Pr(BH4)3 (Fm-3c) / ML-r²SCAN / static permittivity: 5.35
Al4CoCr8O19 (P-3c1, no. 165) / ML-r²SCAN+U / shear modulus: 122 GPa
Pt2BP7F24 (R3m), (11-20) surface / ML-r²SCAN+rVV10 / ionization energy: 6.99 eV
As4CaMgSrW (Cm, no. 8) / ML-r²SCAN+rVV10 / bulk modulus: 52 GPa
Zr (P63/mmc), dilute V solute / ML-r²SCAN / heat of solution from its element: 0.63 eV
CdRu electrode on amorphous Al2O3 / ML-r²SCAN (remark: a learned potential made the glass) / unrelaxed work of separation: 0.58 J/m²
Be (P63/mmc, no. 194), dilute Co solute / ML-r²SCAN / heat of solution from its element: 0.31 eV
BaCdDy3P17Zn (P21/c, no. 14) / ML-HSE06 with spin-orbit coupling (remark: 4f levels left out) / predicted band gap: 1.29 eV